Neural-network predictions (not calculations).

We ran ML-r2SCAN on GaRu2Th (001) (Amm2, No. 38) and found that its surface energy γ is 1.3 J m-2.

We ran ML-r2SCAN on Na2CaTa2O7 (I4/mmm) and found that its m_h* is 2.9 m0.

We ran ML-r2SCAN+rVV10 on Ge5S12Te6V (101) (C2/c, No. 15) and found that its valence band maximum below the vacuum level is 5.3 eV.

We ran ML-r2SCAN+rVV10 on BeTe4Zn3 (210) (P-43m, No. 215) and found that its surface energy γ is 0.7 J m-2.